Provenance: each value below was estimated by a machine-learned model emulating the named method, and none was calculated or measured. Some random noise has been added.

The predicted interstitial binding energy (relative to the existing neutral cluster and a distant neutral interstitial, positive if bound) for a single Ti interstitial held at a complex of one vacancy and one Be on adjoining lattice sites in diamond cubic Si (Fd-3m), using estimated HSE06, is about 3.42 eV.
Note on one O atom in an interstitial position attached to a vacant site bordered by four Sn in substitutional positions in diamond cubic Si: sequential binding energy (energy with which the preformed neutral cluster holds one further neutral interstitial) with estimated HSE06 is 0.6 eV.
In this work, the binding energy (positive if they attract) (between neutral defects) for substitutional lithium on the silicon site complexed with a zinc interstitial in zinc-blende Si<sub>0.5</sub>Ge<sub>0.5</sub> (an ordered alloy) at the estimated HSE06 level is 3.80 eV.
The value we adopt for the estimated HSE06 pair binding energy (neutral pair from neutral constituents, energy released on pairing) of Mo on Ge's site next to interstitial Mn in diamond-cubic Ge (Fd-3m) is 2.6 eV.
We report the estimated HSE06 incremental interstitial binding energy for Pd at an interstitial site added to a vacant site bordered by two Te in substitutional positions in diamond cubic Si (Fd-3m) (remark: all defects neutral) as 2.19 eV.
The estimated HSE06 E_b (energy released on pairing) for neutral defects for the C_Ge–Hf_Ge complex in diamond-cubic germanium (Fd-3m) is 1.4 eV.
Question: For the Sc–S complex (Sc_i–S_Si) in zinc-blende SiGe (an ordered alloy), what is the complex binding energy for neutral defects (positive if bound) in estimated HSE06? Answer: 1.8 eV.
Applied to the defect in diamond-cubic Ge made by adding the Zn interstitial to a complex of one vacancy and two Si on adjoining lattice sites, estimated HSE06 gives the interstitial binding energy (relative to the existing neutral cluster and a distant neutral interstitial, positive if bound) as 5.4 eV.
Question: For Fe on Si's site next to interstitial Cr in zinc-blende SiGe (F-43m, an ordered alloy), what is the binding energy E_b for neutral defects (isolated defects minus complex) in estimated HSE06? Answer: 2.3 eV.
[estimated HSE06] The binding energy (positive if they attract) (between neutral defects) for the Bi_Ge–Be_Ge center in diamond-cubic germanium is 1.52 eV.
The binding energy Eb (positive if bound) for neutral pair from neutral constituents that estimated HSE06 assigns to a Mn-on-Si substitution neighboring an O-on-Si substitution in zinc-blende SiGe (No. 216, long-range-ordered alloy) is 1.2 eV.
With estimated HSE06, the binding energy (positive if they attract) (between neutral defects) for Naᵢ–Ca(Si) in diamond cubic Si is 2.0 eV.
With estimated HSE06, the attachment energy (one extra neutral interstitial joining a neutral cluster, positive if bound) for interstitial Au bound to a complex of one vacancy and three P on adjoining lattice sites in diamond-cubic Ge (Fd-3m) is about 4.69 eV.
With exchange and correlation described by estimated HSE06, the complex binding energy (energy released on pairing) for neutral defects for the Ca-H pair ($\mathrm{Ca_{Si}}$–$\mathrm{H_{i}}$) in diamond cubic silicon (No. 227) is 2.01 eV.
For the binding energy (positive if they attract) (between neutral defects) for a nearest-neighbor P$_{\mathrm{Ge}}$–Na$_{\mathrm{i}}$ pair in zinc blende Si$_{0.5}$Ge$_{0.5}$ (alloy with ordered site occupancy), the estimated HSE06 value is 0.4 eV.
Turning to a vacancy with three Ga and one B on neighbouring lattice sites in Ge (remark: all defects neutral), the estimated HSE06 total cluster binding energy amounts to about 1.9 eV.
Turning to the vacancy-centred C2Ga2V cluster in α-Ge, the estimated HSE06 total association energy (energy released when the vacancy and all dopants come together, all species neutral) amounts to 0.8 eV.
